Estimated by a model fitted to DFT

surrogate r2SCAN+rVV10 gives P-3m1 Ni2In3(0001) on P63/mmc Cr2AlC(0001) an interface separation energy of 3.27 J/m2. surrogate r2SCAN+rVV10 gives cubic SrPd₂(111) grown on rhombohedral RbLuSe₂(101̄4) (remark: this method failed a lab check: work of separation) an interface separation energy of 0.93 J/m2. surrogate r2SCAN+rVV10 predicts that V(110) on SrMoO3(110) (cubic perovskite structure) (remark: this method has passed no lab check, and failed one on pairs that react) has a work of interfacial separation per unit area of 3.46 J/m2. surrogate r2SCAN+rVV10 predicts that cubic SnF₃(110) grown on cubic GeTe(110) has an interface separation energy of 0.34 J/m2.